Surrogate-model predictions

orthorhombic Si2N2O [Cmc21], diffusion of interstitial Sn, q = 0; ML-HSE06; migration barrier: 0.85 eV
zinc-blende BAs [F-43m], B-vacancy-assisted migration of B-site La, q = -1; ML-r2SCAN; migration barrier: 3.91 eV
zinc-blende SiGe [F-43m], Se substituting for Ge paired with As substituting for Ge, an ordered alloy; estimated HSE06 (remark: shallow levels aren't counted); transition level ε(2+/3+) measured from the VBM: 0.33 eV
Ge-I, O interstitial paired with Ca on a lattice site; ML-predicted HSE06; association energy (energy cost of separating the pair) for neutral pair from neutral constituents: 1.03 eV
diamond cubic Si [Fd-3m], interstitial C next to interstitial Co; estimated HSE06 (remark: shallow levels aren't counted); transition level ε(1-/0) measured from the VBM: 0.87 eV
beta-SiC, S substituting for Si paired with Pd substituting for C; ML-estimated HSE06 (remark: shallow levels aren't counted); transition level ε(1+/2+) measured from the VBM: 0.52 eV
ceria (CeO2) [Fm-3m], N interstitial paired with Hf substituting for Ce; estimated HSE06; association energy (energy cost of separating the pair) for Hf(Ce)^{0} + N(i)^{1-} -> (Hf(Ce)–N(i))^{1-}: 0.5 eV
HfO2 (hafnium oxide) [Pca21], S substituting for O paired with Re substituting for Hf; estimated HSE06; association energy (energy cost of separating the pair) for Fermi level at the host's own trapped hole's level: -3.2 eV
θ-Al2O3, La substituting for Al paired with Ga substituting for Al; ML-HSE06; association energy (energy cost of separating the pair) for Ga(Al)^{0} + La(Al)^{2+} -> (Ga(Al)–La(Al))^{2+}: 0.04 eV
2H-AlN, Si substituting for N paired with Sc substituting for Al; estimated HSE06; association energy (energy cost of separating the pair) for Sc(Al)^{0} + Si(N)^{1-} -> (Sc(Al)–Si(N))^{1-}: 0.04 eV
HfZrO4 (hafnium zirconium oxide) [Pc], Be interstitial paired with Ba substituting for Zr, an ordered alloy; ML-HSE06 (remark: shallow levels aren't counted); transition level ε(0/2+) measured down from the CBM: 4.38 eV
monoclinic Ga2O3, Ga self-interstitial paired with C substituting for Ga; surrogate HSE06; association energy (energy cost of separating the pair) for neutral pair from neutral constituents: 3.3 eV